- monoclinic Hg3K2Ge2Se8 (C2), T/K = 300: ML-r²SCAN+rVV10 isotopically pure lattice thermal conductivity 0.46 W/(m K)
- cubic TaTi3N4 (Pm-3m): ML-DFT (r2SCAN) shear modulus 192 GPa
- monoclinic TiNaRb2Se6 (C2): ML-r²SCAN+U+rVV10 hole mass 2.24 m_e
- tetragonal V7AgBa2 (P-4m2): ML-DFT (r2SCAN) estimated band gap 0.00 eV
- HfF4 (2L): ML-r²SCAN+rVV10 (remark: this method failed a lab check) work of separation 0.476 J/m²
- trigonal In2Ag5O6(10-12) slab (P-31m): ML-DFT (r2SCAN) surface energy 0.78 J/m²
- NbSi2–diamond(111) interface: ML-r²SCAN with HSE06 band edges (remark: this method failed a lab check) electron barrier 4.16 eV
- Co32Mo29P23Ta16 metallic glass: ML-DFT (r2SCAN) (remark: a learned potential made the glass) density 10.23 g/cm³
- monoclinic Ga2ZnS2Se2 (C2): ML-r²SCAN+rVV10 (remark: without LO-TO splitting) highest zone-center phonon 343 cm⁻¹
- orthorhombic VMnKO4 (Pnma): ML-hybrid DFT (HSE06) electronic permittivity 3.43
- junction between PbSnO3 and SrHf0.5Ti0.5O3 (substrate: Sr0.5Pb0.5HfO3(001)): an ML model of a dielectric-dependent hybrid + SOC (remark: this method failed a lab check) hole barrier from the first layer into the second 0.65 eV
- triclinic TaTi2 (P-1): ML-DFT (r2SCAN) phonon-limited resistivity at 300 K 90 μΩ cm